Approximate values: calculated results with some random noise added.

Property: valence band offset ΔEv (positive if lower in GaAs); system: the AlAs/GaAs(001) interface; approximate r2SCAN value: -0.39 eV.
Going by approximate HSE06, the valence band offset ΔEv (positive if lower in Si) for the interface of Si0.75Ge0.25 on Si(110) (remark: the alloy is an ordered stand-in) should be about 0.11 eV.
Entry for the interface of Si0.5Ge0.5 on Si(111) (remark: the alloy is an ordered stand-in): approximate r2SCAN valence band offset ΔEv (positive if lower in Si) = 0.42 eV.
Next is the Si₀.₇₅Ge₀.₂₅/Si(001) heterointerface (remark: the alloy is an ordered stand-in), where approximate r2SCAN puts the valence band offset ΔEv (positive if lower in Si) at about 0.3 eV.
If you need the valence band offset ΔEv (positive if lower in In₀.₅Ga₀.₅As) for the interface of In0.5Al0.5As on In0.5Ga0.5As(001), approximate HSE06 gives about 0.00 eV.
This section concerns the Si₀.₇₅Ge₀.₂₅/Si(110) heterointerface (remark: the alloy is an ordered stand-in), whose valence band offset ΔEv (positive if lower in Si) in approximate r2SCAN is about -0.1 eV.
We consider the Si₀.₇₅Ge₀.₂₅/Si(001) heterointerface (remark: the alloy is an ordered stand-in), for which the approximate r2SCAN valence band offset ΔEv (positive if lower in Si) is 0.08 eV.
At the approximate HSE06 level, the valence band offset ΔEv (positive if lower in Si₀.₂₅Ge₀.₇₅) for the interface of Ge on Si0.25Ge0.75(001) (remark: the alloy is an ordered stand-in) is 0.45 eV.
Q: What is the approximate HSE06 valence band offset ΔEv (positive if lower in Si) for the Ge-on-Si(001) heterointerface? A: 0.76 eV.
